A fitted model's guesses (not simulated directly)

With ML-r2SCAN+rVV10, we obtain for OsPS [Pbca] a κL (avg., isotopically pure, 300 K, r2SCAN-BTE) of 41 W m⁻¹ K⁻¹.
With ML-r2SCAN+rVV10, we obtain for Cl₅Na₂Pd [Cmcm] (remark: without LO-TO splitting) a highest-frequency Γ mode without LO–TO splitting of 344 cm-1.
With ML-DFT-r2SCAN, we obtain for the LiNa₇O₂₄Pa₈ (110) surface [P4̄m2] (from the bulk band edges) a valence band maximum below the vacuum level of 5.25 eV.
Calculations on glassy Si₀.₃₇Sr₀.₃₄Al₀.₂₉O₁.₅₁ with ML-r2SCAN+rVV10 (remark: a learned potential made the glass) yield a formation energy of -3.22 eV atom⁻¹.
Calculations on the point defect v_Al× in Al₂Ge [Cmcm] (aluminum chemical potential at its upper limit) with ML-DFT-r2SCAN yield a formation enthalpy of 0.21 eV.
With ML-r2SCAN+rVV10, we obtain for the (10-11) surface of CsHfSe2 [P-3m1] a surface energy per unit area of 0.39 J/m2.
With ML-r2SCAN+rVV10 on a learned potential's paths, we obtain for interstitial In (Inᵢ) diffusion in ordered InSb₀.₅As₀.₅ [P4̄m2] (ion charge: 3, path: the easiest) a diffusion energy barrier of 0.61 eV.
With ML-r2SCAN+D4, we obtain for Cl₆Mn₃Na₈Y₄ [R3] a formation energy from the elements of -0.99 eV atom⁻¹.
Calculations on ordered KTe₀.₅Se₁.₅ [P2₁3] with ML-r2SCAN+rVV10 yield a modulus of rigidity (G) of 7.0 GPa.
Calculations on the BrRe₃S₄ (110) surface [C2/m] with ML-r2SCAN+rVV10 yield a valence band maximum below the vacuum level of 6.01 eV.
With ML-r2SCAN+rVV10, we obtain for tetragonal Ga₂Te₅(100) with a 4H-CdBr₂(0001) [4H polytype] overlayer (remark: this method failed a lab check) a work of separation W_sep of 0.15 J/m2.
With ML-DFT-r2SCAN, we obtain for Hf₅RuZr₆ [C2/m] a plasma frequency ωp of 3.28 eV.